ML-r2SCAN+rVV10 predicts that I4/mmm Hf3Te2(001) on F-43m BAs(110) has an interface dipole of -0.65 eV.